Surrogate-model predictions

When P4132 Nb3Al2C(110) on Fm-3m AcH2(110) is calculated with ML-estimated r2SCAN+rVV10, the W_sep is 1.92 J/m^2.

We ran ML-estimated r2SCAN+rVV10 on the Pbcn W2C(101)/R-3m NaTmS2(0001) interface (remark: this method failed a lab check: work of separation) and found that its W_sep is 1.6 J/m^2.

When the I4/mcm TiSb2(101)/I-4 Zr3Te(110) interface is calculated with ML-estimated r2SCAN+rVV10, the W_sep is 3.56 J/m^2.

We ran ML-estimated r2SCAN+rVV10 on the P6/mmm TaB2(0001)/I-42m Cu2CdSiTe4(103) interface (remark: this method failed a lab check: work of separation) and found that its W_sep is 2.76 J/m^2.